These calculated values have been blurred a little, so none is exact.

Going by approximate r²SCAN, the metastable (+1/0) level relative to the valence band maximum for the O-Ge pair (O_{i}–Ge_{Y}) in cubic yttrium oxide should be 1.26 eV.
We consider the vacancy-C pair (V_{Ga}–C_{N}) in wurtzite gallium nitride (remark: C_N–v_Ga(+2) can rearrange into a lower defect; C_N–v_Ga can rearrange into a lower defect), for which the approximate r²SCAN metastable (+3/+2) level relative to the valence band maximum is -0.28 eV.
We report the approximate HSE metastable (0/-1) level relative to the valence band maximum for the O-Zr pair (O_{i}–Zr_{Ga}) in β-gallium oxide (#12) as about 2.3 eV.
For the P-Hf pair (P_{Si}–Hf_{Si}) in β-silicon nitride (#176), the approximate r²SCAN metastable (-1/-2) level relative to the valence band maximum is about 3.9 eV.
According to approximate r²SCAN, the metastable (+4/+3) level relative to the valence band maximum for the Si-C pair (Si_{Hf}–C_{O}) in ferroelectric orthorhombic hafnium oxide equals 2.19 eV.
In approximate HSE, the metastable (+4/+3) level relative to the valence band maximum associated with the Si-C pair (Si_{Hf}–C_{O}) in ordered Hf0.5Zr0.5O2 (#7, ordered alloy) is about 3.40 eV.
As for Be on Ga's site next to Ga on Sb's site in zinc-blende GaSb (F-43m), the metastable (-1/-2) level relative to the valence band maximum with approximate r²SCAN comes out at about 0.32 eV.
We consider C on O's site next to a vacancy of O in β-Ga2O3 (C2/m), for which the approximate r²SCAN metastable (0/-1) level relative to the valence band maximum is about 2.90 eV.
The table lists the approximate r²SCAN metastable (+2/+1) level relative to the valence band maximum for the S-F pair (S_{O}–F_{O}) in monoclinic hafnium oxide (#14) (remark: a level of F_O–S_O may be missing) as 0.6 eV.
The approximate HSE result for the metastable (+2/+1) level relative to the valence band maximum of the vacancy-F pair (V_{N}–F_{O}) in sinoite (disilicon dinitride oxide) (remark: F_O–v_N can rearrange into a lower defect) is 2.20 eV.
With the approximate r²SCAN functional, the metastable (+2/+1) level relative to the valence band maximum for the H-N pair (H_{i}–N_{O}) in monoclinic zirconia (#14) works out to about 1.10 eV.
If approximate HSE is used for the vacancy-Mg pair (V_{As}–Mg_{Ga}) in ZB gallium arsenide, the resulting metastable (+2/+1) level relative to the valence band maximum is about -0.10 eV.
Using approximate r²SCAN, we find that the metastable (-2/-3) level relative to the valence band maximum for the C-C pair (C_{Si}–C_{N}) in beta-silicon nitride is 3.7 eV.
For C on Si's site next to P on Si's site in β-Si3N4 (P63/m) (remark: C_Si–P_Si(-5) can rearrange into a lower defect; C_Si–P_Si(-5) has rearranged away from the named sites; the host may rearrange around C_Si–P_Si(-5); C_Si–P_Si(-5) may not be converged; some electrons of C_Si–P_Si(-5) may be the host's own), the metastable (-4/-5) level relative to the valence band maximum at the approximate r²SCAN level of theory is 3.48 eV.
For the H-O pair (H_{i}–O_{N}) in beta-silicon nitride, the approximate HSE metastable (+2/+1) level relative to the valence band maximum is 4.60 eV.
